Machine-learning estimates, not calculations

ML-HSE06 gives an Y atom occupying a Si site beside B on the Si site in α-quartz SiO2 (remark: shallow levels aren't counted) a -1/-2 transition level relative to the CBM (downward) of 3.81 eV.
estimated HSE06 predicts that nitrogen replacing a carbon atom next to a nitrogen atom at an interstitial site in C in Fd-3m (remark: shallow levels aren't counted) has a +1/0 transition level relative to the CBM (downward) of 4.31 eV.
surrogate HSE06 predicts that substitutional F on the As sublattice paired with La in place of one Ga atom in zinc-blende GaAs (remark: shallow levels aren't counted) has a CBM-referenced depth of ε(+2/0) of 0.74 eV.
ML-estimated HSE06 predicts that an extra, interstitial C atom beside a C_i interstitial in A-La2O3 (remark: shallow levels aren't counted) has a -2/-4 transition level relative to the CBM (downward) of 0.93 eV.